Estimated by a model fitted to DFT

[estimated HSE06] elemental silicon (Si), vanadium interstitial defect neighboring substitutional Te: binding energy (neutral pair from neutral constituents, energy released on pairing) = 0.98 eV
[ML-predicted HSE06] 2H-WSe2 in P63/mmc, 1NN complex of interstitial Mn with the O_Se substitutional defect: energy lowering upon pairing, O_Se(0) + Mn_i(+2) → O_Se–Mn_i(+2) = 0.08 eV
[ML-HSE06] monoclinic HfO2, vacant oxygen site paired with an extra, interstitial iron atom: binding energy (attraction positive) for v_O(+1) + Fe_i(+1) → v_O–Fe_i(+2) = 1 eV
[ML-estimated HSE06] monoclinic ZrO2, interstitial F next to interstitial O: binding energy (positive if they attract) (Fermi level at the conduction band's bottom) = 0.08 eV
[ML-estimated HSE06] InGaZnO4 in P2/m, Ca on Zn's site next to Li on Zn's site, an ordered alloy: binding energy (positive if they attract) (Ca_Zn(0) + Li_Zn(-1) → Ca_Zn–Li_Zn(-1)) = 0.08 eV
[estimated HSE06] 2H-MoS2, In on Mo's site next to Sr on Mo's site: E_B (neutral) = 0.88 eV
[ML-predicted HSE06] wurtzite AlN, Cl_N-V_Al complex: energy gain upon Cl_N(+2) + v_Al(0) → Cl_N–v_Al(+2) = 2.37 eV
[estimated HSE06] α-quartz SiO2, one H atom in an interstitial position directly beside a single Ga atom replacing Si: binding energy evaluated at the conduction band's bottom = -0.81 eV
[ML-HSE06] Cu2O in Pn-3m, As in place of one Cu atom paired with a Be atom at an interstitial site: pair binding energy at total charge +2 = 0.28 eV
[ML-HSE06] zinc-blende GaAs, Y in place of one Ga atom beside Ge on the Ga site: energy gain upon Ge_Ga(+1) + Y_Ga(0) → Ge_Ga–Y_Ga(+1) = 0.03 eV
[estimated HSE06] wurtzite ZnO, nearest-neighbor pair of substitutional C on the O sublattice and B in place of one Zn atom: Fermi-level-dependent binding energy at the conduction band's bottom = 1.3 eV
[ML-predicted HSE06] C in Fd-3m, Mn interstitial and S at a site normally held by C side by side: binding energy of the pair in charge state +1 = 2.45 eV
[ML-estimated HSE06] wurtzite GaN in P63mc, complex of a missing N atom and a Ga interstitial: binding energy (positive if they attract) (v_N(+1) + Ga_i(+3) → v_N–Ga_i(+4)) = 0.17 eV
[ML-HSE06] quartz-type GeO2, Li_i defect adjacent to N on the O sublattice: binding energy for all-neutral constituents = 3.19 eV
[ML-HSE06] cubic Y2O3, B at a site normally held by Y with In on the Y sublattice as its nearest neighbour: neutral binding energy = 0.34 eV
[ML-estimated HSE06] hexagonal BN, interstitial C next to La on the B sublattice: binding energy (positive if they attract) (La_B(0) + C_i(-2) → La_B–C_i(-2)) = 1.89 eV
[surrogate HSE06] β-Ga2O3, complex of N substituting for O and the As_Ga substitutional defect at nearest-neighbour separation: stabilization energy of the pair in As_Ga(+2) + N_O(0) → As_Ga–N_O(+2) = 0.28 eV
[ML-predicted HSE06] zinc-blende CdTe in F-43m, C_Cd-Mg_Cd pair: fixed-charge binding energy for C_Cd(+2) + Mg_Cd(0) → C_Cd–Mg_Cd(+2) = 0.16 eV
[ML-estimated HSE06] 4H-SiC in P63mc, Au_C substitutional defect and an interstitial Be atom on neighbouring sites: binding energy (positive if they attract) (Au_C(0) + Be_i(+2) → Au_C–Be_i(+2)) = 1.23 eV
[surrogate HSE06] α-Al2O3, Ca on Al's site next to interstitial Cl: defect-pair binding energy for Ca_Al(0) + Cl_i(+1) → Ca_Al–Cl_i(+1) = 1.03 eV
[surrogate HSE06] cubic Sc2O3 in Ia-3, first-neighbour pair formed by N substituting for O and one Y atom in place of a host Sc atom: stabilization energy of the pair in N_O(+1) + Y_Sc(0) → N_O–Y_Sc(+1) = 0.1 eV
[ML-predicted HSE06] rock-salt MgO, Cu_Mg-Mn_i complex: binding energy in the neutral charge state = 2.42 eV
[ML-predicted HSE06] β-Si3N4, Ag_Si-Hf_Si complex: pair binding energy at total charge -2 = 0.36 eV
[estimated HSE06] germanium, Zn-on-Ge substitution immediately neighbouring one Li atom in an interstitial position: energy gain upon Zn_Ge(-2) + Li_i(+1) → Zn_Ge–Li_i(-1) = 0.71 eV
[surrogate HSE06] sinoite (Si2N2O), As_O-Sr_Si complex: pair binding energy (As_O(0) + Sr_Si(0) → As_O–Sr_Si(0)) = 2.85 eV
[ML-predicted HSE06] zinc-blende BAs, interstitial F atom and the Hf-on-B substitution side by side: binding energy with the Fermi level at the conduction band's bottom = 1.05 eV
[surrogate HSE06] anatase TiO2, nearest-neighbor pair of a F atom at an interstitial site and a N atom occupying an O site: binding energy (positive if they attract) (between neutral defects) = 1.51 eV
[ML-HSE06] Hf0.5Zr0.5O2 in hafnia's polar orthorhombic form, with Hf and Zr in alternate (001) planes, W on Hf's site next to a vacancy of O: energy released by the reaction W_Hf(-3) + v_O(-1) → W_Hf–v_O(-4) = 1.53 eV
[ML-estimated HSE06] zinc-blende InP, nearest-neighbour configuration of an extra K atom between lattice sites and C occupying one In site: reaction energy gain for C_In(+1) + K_i(+1) → C_In–K_i(+2) = 0.01 eV